At the ML-r2SCAN with HSE06 band edges level, Cl on O's site in ZrO2 (Pca21) (in the growth that favours it most) (remark: further charges may be stable) shows a defect formation energy at mid-gap of 0.84 eV.
At the ML-HSE06 level, MgCaSi2As4 (I-4) shows an ε∞ of 9.0.
At the ML-r2SCAN+rVV10 with HSE06 band edges level, Pm-3m AuZn(110) on F-43m CdSe(110) (remark: this method failed a lab check) shows a Schottky barrier height for electrons of 0.01 eV.
At the ML-r²SCAN level, a-Zn-Sn-Ga-In-O (cation ratio Zn:Sn:Ga:In = 41:36:13:10) (remark: a learned potential made the glass) shows a DC dielectric constant of 14.4.
According to ML-r²SCAN, NbAl3Ba3Si2O14(10-10) surface (P321) has a valence band maximum below the vacuum level of 5.60 eV.
According to ML-r²SCAN, Y2INb3O12(10-1) surface (P2_1/c) has a valence band maximum below the vacuum level of 6.11 eV.
According to ML-r2SCAN+U and HSE06, C10H16CoO10 (P-1) has an ε∞ of 2.66.
At the ML-r2SCAN+rVV10 level, amorphous Si86B8Ca6 oxynitride with 10% N (remark: a learned potential made the glass) shows a ΔE_form of -2.72 eV per atom.
According to ML-r2SCAN with HSE06 band edges, an O-site vacancy in Mg2TiO4 (magnesium orthotitanate) (Pnma) (in the growth that favours it most) (remark: further charges may be stable) has a defect formation energy at mid-gap of 1.18 eV.
At the ML-HSE06 level, Ag2CdO2 (P43212) (remark: without LO-TO splitting) shows a highest optical phonon frequency at Γ of 551 cm⁻¹.
According to ML-r²SCAN, the titanium iridium oxide TiIrO4 (P-3m1) has a bulk modulus B of 173 GPa.
At the ML-r²SCAN level, silicon(111) with a ZrIr2 overlayer, with Bi segregation shows an interface energy of 0.29 J/m2.
According to ML-r2SCAN+rVV10, the (11-20) facet of magnesium cadmium arsenide Mg2CdAs2 (P6_3mc) has a surface energy per unit area of 0.75 J/m2.
At the ML-r²SCAN level, the (20-21) facet of FeO (iron(II) oxide) (P-6m2) shows a surface energy per unit area of 0.83 J/m2.
According to ML-r2SCAN+rVV10 with HSE06 band edges, lithium niobate-type lithium tantalate (10−10) with a cobalt(0001) overlayer has a Schottky barrier height for electrons of 1.44 eV.
According to ML-r²SCAN, Ba2OBr2(110) surface (Ibam) has a surface energy per unit area of 0.27 J/m2.
According to ML-r2SCAN+rVV10, Sn2SiS4 (Fdd2) (temperature: 300) has a direction-averaged phonon thermal conductivity of the isotopically pure crystal at 300 K from the Boltzmann transport equation with r2SCAN of 0.63 W m-1 K-1.
At the ML-r²SCAN level, Fe on β-Ga2O3(100) shows an interface energy of 3.57 J/m2.
At the ML-r²SCAN level, Pd2RhS4 (Imma) shows an elastic shear modulus of 28.8 GPa.
According to ML-r²SCAN, the zinc molybdenum oxide Zn2MoO5 (Pnma) has an ε∞ of 4.02.
According to ML-r²SCAN, Ba2Sb2S5(10-2) surface (P2_1/m) has a valence band maximum below the vacuum level of 4.66 eV.
At the ML-r²SCAN level, the (10-2) surface of Nb4Si (P21/m) shows an E_vac − EF of 3.93 eV.
At the ML-r2SCAN+rVV10 level, a-Ca-Si-Al-O (cation ratio Ca:Si:Al = 53:34:13) (remark: a learned potential made the glass) shows a ΔE_form of -3.26 eV per atom.
At the ML-r2SCAN+rVV10 with HSE06 band edges level, a potassium manganese fluoride (100) [Pm-3m]/tin dioxide (100) [P4_2/mnm] heterostructure shows a valence band offset Ev(KMnF3) − Ev(SnO2) of 1.24 eV.